Machine-learning estimates, not calculations

orthorhombic TiGe2 (111)/β-Co (100) was studied in estimated r2SCAN+rVV10, where its work of separation W_sep equals 3.48 J/m2.
Within estimated r2SCAN+rVV10, rutile-type RuO2 (110)/hexagonal NaO (10-10) (remark: this method failed a lab check: work of separation) is found to have a work of separation W_sep of 1.42 J/m2.
Within estimated r2SCAN+rVV10, Pnma TiB(101) on P63/mmc MoS2(0001) (remark: this method failed a lab check: work of separation) is found to have a work of separation W_sep of 2.19 J/m2.
Within estimated r2SCAN+rVV10, fcc Cu (110)/monoclinic As2S3 (010) (remark: this method failed a lab check: work of separation) is found to have a work of separation W_sep of 1.15 J/m2.
Within estimated r2SCAN+rVV10, Pm-3m LaPd3(111) on I4/mcm Zr2Ni(110) is found to have a work of separation W_sep of 3.02 J/m2.
Within estimated r2SCAN+rVV10, Be(0001) on MoB(112) (α-MoB structure) (remark: this method has passed no lab check, and failed one on pairs that react) is found to have a work of separation W_sep of 3.64 J/m2.
orthorhombic ZrTe5 (010)/hexagonal Ta2GaC (0001) was studied in estimated r2SCAN+rVV10, where its work of separation W_sep equals 1.94 J/m2.
CrB-type NiB (010)/monoclinic Ga4GeO8 (001) was studied in estimated r2SCAN+rVV10 (remark: this method failed a lab check: work of separation), where its work of separation W_sep equals 1.38 J/m2.
orthorhombic Y3TaO7 (110)/trigonal Ag2BaS2 (0001) was studied in estimated r2SCAN+rVV10, where its work of separation W_sep equals 0.76 J/m2.
SnSe (100) [Pnma]/rhombohedral MoS2 (0001) was studied in estimated r2SCAN+rVV10, where its work of separation W_sep equals 0.33 J/m2.
Within estimated r2SCAN+rVV10, I4/mmm Y2BiO2(101) on P-62m TaN(11-20) is found to have a work of separation W_sep of 1.4 J/m2.
Within estimated r2SCAN+rVV10, cubic LaH2 (111)/tetragonal BaTe3 (100) (remark: this method failed a lab check: work of separation) is found to have a work of separation W_sep of 2.02 J/m2.